Surrogate-model predictions

Within ML-r2SCAN+rVV10, Cmc21 Sr2Nb2O7(010) on Fm-3m NaCl(100) is found to have a work of separation of 0.59 J/m².

Within ML-r2SCAN+rVV10, the interface between Zn(0001) and Ta<sub>2</sub>C(0001) (remark: this method has passed no lab check, and failed one on pairs that react) is found to have a work of separation of 3.4 J/m².

Within ML-r2SCAN+rVV10, Pd<sub>2</sub>Si(0001) covered by Zr<sub>2</sub>InN(0001) is found to have a work of separation of 4.4 J/m².

Cmcm YSi(001) on I4/mmm HfH2(101) was studied in ML-r2SCAN+rVV10, where its work of separation equals 1.73 J/m².